| compound | space group | system | method | remark | result |
|---|---|---|---|---|---|
| MgMn2O8 | P-3, No. 147 | 300 K | ML-r2SCAN+U+rVV10 | - | lattice thermal conductivity without isotope scattering 2.4 W/(m·K) |
| MnPtZn2 | F-43m | (111) surface | ML-RPBE | - | ΔE_ads(CO) at the RPBE level -0.8 eV |
| MgIrGa | Pnma, No. 62 | (001)-oriented surface | ML-DFT-r2SCAN | - | work function φ 3.8 eV |
| GaSc3N4 | Cm | Ga vacancy, in the growth that favours it most | ML-r2SCAN with HSE06 band edges | further charges may be stable | formation energy with the Fermi level at midgap 5.6 eV |
| Si0.71875Ge0.28125/Si0.96875Sn0.03125 on Si0.5Ge0.5(001) | - | - | ML-HSE06 + spin-orbit coupling | this method failed a lab check | hole barrier from the first layer into the second layer 0.1 eV |
| AgFeO2 | Pna21 | - | ML-DFT-HSE06 | - | static dielectric constant ε0 11 |
| YSi2(001) [I4_1/amd] on AgGaTe2(101) [I-42d] | - | - | ML-r2SCAN+rVV10 with HSE06 band edges | this method failed a lab check | Schottky barrier to the conduction band 0.5 eV |
| Pt(001) on YF3(001) | - | - | ML-r2SCAN+rVV10 with HSE06 band edges | - | Schottky barrier to the conduction band 5.4 eV |
| Ti6CrSn2 | P-62m, No. 189 | - | ML-DFT-r2SCAN | - | ħω_p 1.7 eV |
| CsF(100) [Fm-3m]/CaO(100) [Fm-3m] junction | - | - | ML-r2SCAN+rVV10 | this method failed a lab check | work of separation 0.4 J m-2 |
| Mo | Im-3m | dilute Ru solute | ML-DFT-r2SCAN | - | heat of solution ΔH_sol from the pure element 0.6 eV |
| TlSbCl3 | P-1, No. 2 | (110)-oriented surface | ML-r2SCAN+rVV10 | - | surface energy γ 0.2 J m-2 |
| InNbO4 | C2/c, No. 15 | Sn_In center | ML-DFT-HSE06 | further charges may be stable | transition level ε(0/+) measured from the VBM 4.1 eV |
| Li3Al7N8 | Pmc2_1, No. 26 | - | ML-DFT-r2SCAN | - | shear elastic modulus 116 GPa |
| bilayer TiCrS4 | - | - | ML-r2SCAN+rVV10 | this method failed a lab check | work of separation 0.36 J m-2 |
| K3Ir4P4 | P3m1, No. 156 | (01-11)-oriented surface | ML-r2SCAN+rVV10 | - | work function φ 3.2 eV |